Surrogate-model predictions

formula  theory  remark  work of separation [J/m²]
Zr9S2(001) deposited on BaZrO3(100)  ML-estimated r2SCAN+rVV10  this method failed a lab check: work of separation  2.09
VB(010) deposited on Cu2CdSiS4(010)  ML-estimated r2SCAN+rVV10  this method failed a lab check: work of separation  2.22